Neural-network predictions for materials that may not exist (not calculations)

ML-r2SCAN gives a neutral vacancy on the Ti sublattice (V_Ti) in orthorhombic Mg6Ta2Ti33Si32 [#65] (Ti-rich limit) a Δμ_tot of 0.0 Bohr magnetons.
ML-r2SCAN gives a neutral vacancy on the N sublattice (V_N) in orthorhombic Zn2AsN3 [#36] (N-rich limit) a Δμ_tot of 1.0 Bohr magnetons.
ML-r2SCAN gives a neutral vacancy on the P sublattice (V_P) in hexagonal MnCoP [#189] (P-rich limit) a Δμ_tot of 2.0 Bohr magnetons.
ML-r2SCAN+U gives a neutral F vacancy in CrNbF6 [I4/mmm] (F-rich) a Δμ_tot of 1.0 Bohr magnetons.
ML-r2SCAN gives a neutral Y vacancy in Y4Pt2Au5 [P2/m] (Y-rich) a Δμ_tot of 0.0 Bohr magnetons.
ML-r2SCAN predicts that a neutral vacancy on the Sr sublattice (V_Sr) in rhombohedral Sr3TeO6 [#148] (Sr-rich limit) has a Δμ_tot of 1.6 Bohr magnetons.
ML-r2SCAN predicts that a neutral vacancy on the Au sublattice (V_Au) in hexagonal Nb2AuMo [#194] (Au-rich limit) has a Δμ_tot of 0.0 Bohr magnetons.
ML-r2SCAN gives a neutral Mg vacancy in MgZn3Se4 [I-42m] (Mg-rich) a Δμ_tot of 0.0 Bohr magnetons.
ML-r2SCAN gives a neutral vacancy on the Ti sublattice (V_Ti) in tetragonal SnTiS4 [#82] (Ti-rich limit) a Δμ_tot of 0.0 Bohr magnetons.
ML-r2SCAN+rVV10 gives a neutral vacancy on the Bi sublattice (V_Bi) in orthorhombic SrCaHgBi2 [#36] (Bi-rich limit) a Δμ_tot of 0.2 Bohr magnetons.
ML-r2SCAN+rVV10 predicts that a neutral vacancy on the Cd sublattice (V_Cd) in hexagonal CdTe [#186] (Cd-rich limit) has a Δμ_tot of 0.0 Bohr magnetons.
ML-r2SCAN predicts that a neutral Th vacancy in ThGeO4 [P-1] (Th-rich) has a Δμ_tot of 1.1 Bohr magnetons.
ML-r2SCAN predicts that a neutral vacancy on the Hg sublattice (V_Hg) in cubic HgSc2S4 [#227] (Hg-rich limit) has a Δμ_tot of 0.0 Bohr magnetons.
ML-r2SCAN+rVV10 predicts that a neutral Ba vacancy in BaPo6 [Pbca] (Ba-rich) has a Δμ_tot of 0.0 Bohr magnetons.
ML-r2SCAN gives a neutral vacancy on the O sublattice (V_O) in monoclinic Ba7W4O19 [#12] (O-rich limit) a Δμ_tot of 0.0 Bohr magnetons.
ML-r2SCAN predicts that a neutral O vacancy in BiLuO3 [Pnma] (O-rich) has a Δμ_tot of 0.0 Bohr magnetons.
ML-r2SCAN gives a neutral vacancy on the S sublattice (V_S) in monoclinic Gd3FeGaS7 [#14] (S-rich limit) a Δμ_tot of 0.0 Bohr magnetons.
ML-r2SCAN predicts that a neutral vacancy on the Ir sublattice (V_Ir) in trigonal Co3Sn2AsIr6 [#156] (Ir-rich limit) has a Δμ_tot of 0.0 Bohr magnetons.
ML-r2SCAN gives a neutral vacancy on the Cl sublattice (V_Cl) in triclinic PrB2O4Cl [#2] (Cl-rich limit) (remark: 4f moments left out) a Δμ_tot of 1.0 Bohr magnetons.
ML-r2SCAN gives a neutral Zn vacancy in Zn3Ta2Se8 [P-4n2] (Zn-rich) a Δμ_tot of 0.0 Bohr magnetons.
ML-r2SCAN predicts that a neutral vacancy on the vanadium sublattice (v_V) in orthorhombic VPd [#65] (V-rich limit) has a Δμ_tot of 2.3 Bohr magnetons.
ML-r2SCAN gives a neutral Ca vacancy in Ca5ScTi4O15 [Cm] (Ca-rich) a Δμ_tot of -0.2 Bohr magnetons.
ML-r2SCAN+U gives a neutral vacancy on the O sublattice (V_O) in triclinic SrCo2(P2O7)2 [#2] (O-rich limit) a Δμ_tot of 0.0 Bohr magnetons.
ML-r2SCAN predicts that a neutral Al vacancy in AlAs3O9 [P21/c] (Al-rich) has a Δμ_tot of 1.3 Bohr magnetons.